# Surrogate-model predictions for known or invented materials

Within ML-r2SCAN+rVV10, C2/c Pd5B2(100) on I41/a SrAu2O4(110) (remark: this method failed a lab check) is found to have an interface separation energy of 3.00 J/m^2. Within ML-r2SCAN, Fe<sub>5</sub>Zn (C2/m, #12) is found to have a formation energy of 0.00 eV/atom. A neutral nitrogen vacancy (V<sub>N</sub>) in Zr<sub>6</sub>Ga<sub>2</sub>N (R3, #146) (N-rich growth conditions) was studied in ML-r2SCAN, where its energy of formation equals 4.16 eV. Ca on GaN(000-1) was studied in ML-r2SCAN, where its interfacial energy equals -0.24 J/m^2. An oxygen vacancy (V<sub>O</sub>) in Li<sub>4</sub>Mg<sub>3</sub>O<sub>5</sub> (R-3m, #166) (at the defect's most favorable μ limit) was studied in ML-r2SCAN with HSE06 band edges (remark: further charges may be stable), where its formation energy with the Fermi level at midgap equals 0.98 eV. Within ML-r2SCAN, a Cu<sub>6</sub>SnWS<sub>8</sub>(110) slab (F-43m, #216) (from the bulk band edges) is found to have an ionization potential (IP) of 5.02 eV. Within ML-r2SCAN+rVV10 with HSE06 band edges, N on Se's site in Ag2CaSiTe2Se2 (C2) (in the growth that favours it most) (remark: further charges may be stable) is found to have a formation energy with the Fermi level at midgap of 2.31 eV. Within ML-r2SCAN+U, K8Si3H8RuO20 (C2/c) is found to have a bulk modulus K of 34.4 GPa. Within ML-r2SCAN+rVV10, the single-layer ZrSe<sub>2</sub>/Ta(111) interface is found to have a work of separation without relaxation of 2.25 J/m^2. Within ML-r2SCAN, the (111) surface of TiCu3 (Pm-3m) is found to have a surface energy per unit area of 1.69 J/m^2. cubic Y<sub>2</sub>O<sub>3</sub>(110) deposited on tetragonal MgF<sub>2</sub>(100), coincidence cell 2 was studied in ML-r2SCAN+rVV10 with HSE06 band edges, where its valence band offset (Y<sub>2</sub>O<sub>3</sub> relative to MgF<sub>2</sub>) equals 3.59 eV. Within ML-r2SCAN with HSE06 band edges, a film of RhIn on ZnO(10-10) (remark: this method failed a lab check) is found to have an electron barrier height of 0.08 eV. Within ML-r2SCAN, aluminum containing dissolved zirconium at 900 kelvin is found to have a Gibbs free energy of grain boundary segregation of -0.42 eV. Within ML-r2SCAN, La4CoIn3 (P4/mmm) is found to have a formation energy of -0.46 eV/atom. Ge<sub>4</sub>HgSeS<sub>4</sub> (I4/m, #87) was studied in ML-r2SCAN+rVV10 (remark: without LO-TO splitting), where its highest phonon wavenumber at q = 0 (without LO–TO splitting) equals 311 cm-1. ZrRu2 on InAlAs2(001) was studied in ML-r2SCAN, where its interfacial energy equals 0.37 J/m^2.